Predictions of a model fitted to DFT for known or invented materials (not simulated directly)

ML-HSE06 run on TiMgN2 (I4_1/amd, tetragonal), (001)-oriented surface, from the bulk band edges finished: IP = 4.65 eV
ML-HSE06 run on Nb4Ba3AsO15 (P2_1/c, monoclinic), (100)-oriented surface, from the bulk band edges finished: IP = 5.83 eV
ML-r2SCAN run on P2S7 (P-1, triclinic), (101)-oriented surface, from the bulk band edges finished: IP = 6.47 eV
ML-HSE06 run on Mg2TaBO6 (Pnma), (111) surface, from the bulk band edges finished: IP = 8.35 eV
ML-r2SCAN+rVV10 run on Cd3MgGeTe5 (P-1, triclinic), (001)-oriented surface, from the bulk band edges finished: IP = 5.23 eV
ML-r2SCAN run on WMnO4 (C2/c, monoclinic), (010)-oriented surface, from the bulk band edges finished: IP = 5.99 eV
ML-HSE06 run on ZnCaSbF (P3, trigonal), (10-10)-oriented surface, from the bulk band edges finished: IP = 3.67 eV
ML-r2SCAN+rVV10 run on CdMg4S5 (I-4m2, tetragonal), (118)-oriented surface, from the bulk band edges finished: IP = 6.51 eV